1. Ge4PdZn11Zr3 in R-3m: ML-DFT-r2SCAN compression modulus 112 GPa
2. Ti3C2Cl2/ML ZrS3 contact: ML-r2SCAN+rVV10 with HSE06 band edges (remark: this method failed a lab check) n-type barrier height 0.18 eV
3. Al2InRh3 in P4/mmm, (1 1 0) surface plane: ML-DFT-r2SCAN E_vac − EF 4.80 eV
4. Sc(0001) coating on Ta2O5(100): ML-r2SCAN+rVV10 (remark: this method failed a lab check) ideal work of separation (W_sep) 3.34 J m⁻²
5. Ni(111)/ML PdS2 contact: ML-r2SCAN+rVV10 with HSE06 band edges (remark: this method failed a lab check) n-type barrier height 0.78 eV
6. Si0.6875Ge0.1875Sn0.125/Si0.21875Ge0.65625Sn0.125 on Si0.875Sn0.125(110): ML-HSE06 with spin–orbit coupling (remark: this method failed a lab check) Ev(Si0.6875Ge0.1875Sn0.125) - Ev(Si0.21875Ge0.65625Sn0.125) -0.44 eV
7. amorphous P66Ti22Mg12 oxide: ML-r2SCAN+rVV10 (remark: a learned potential made the glass) ΔEf -2.64 eV atom⁻¹
8. NaSbO3/AgNb0.75Ta0.25O3 heterojunction, pseudomorphic on CaTiO3(001): an ML model of a dielectric-dependent hybrid with spin–orbit coupling (remark: this method failed a lab check) Ec(AgTa0.25Nb0.75O3) - Ec(NaSbO3) 0.16 eV
9. Mg5O2Sc2Se8 in P-1: ML-DFT-r2SCAN electronic dielectric constant 7.35
10. CaGeNi2 in P63/mmc: ML-DFT-r2SCAN (remark: without LO-TO splitting) highest optical phonon frequency at Γ 296 cm-1
11. amorphous Al37Zr33Ta30 oxide: ML-r2SCAN+rVV10 (remark: a learned potential made the glass) ΔEf -3.30 eV atom⁻¹
12. KHfTcSbN13 in P-1: ML-r2SCAN+rVV10 predicted band gap 1.59 eV